Learned estimates of DFT results for known or invented materials (not simulated directly):

## Li2AgB13C4 in Imma, Ag vacancy, in the growth that favours it most
ML-r2SCAN with HSE06 band edges results
remark: further charges may be stable
formation energy with Fermi level in mid gap: -0.20 eV